Estimates, from a fitted model

Columns: ML-estimated energy gap [electron-volts]; ML-estimated Debye temperature [K]
Zn0.93Mn0.07S 3.51, 332
InC2H6SeCl3 3.25, 173
Cd8Ag2GeTe2Se9 1.27, 178
ZnO0.96S0.04 3.18, 422
Be2 Cs1 P2 1.72, 387
rhombohedral Au1 S2 Sb1 (R-3m) 1.63, 161
Sr(BrO3)2 5.31, 257
Pb2CCl2N3 (P4/mbm) 3.09, 174
K0.3Rb0.7Cl 8.16, 182
Er2 Mg1 Se6 1.32, 233
Ni0.2Co0.8MnTeO6 (P42nm) 1.57, 525
LiBa0.99Eu0.01H3 2.89, 407
As2 Fe1 K2 Se6 1.25, 163
CaPtCuF8 3.10, 256
Na2Mn0.08Zn0.92Ge2Se6 2.26, 186
Ag2GeTe2.4O0.6 0.59, 138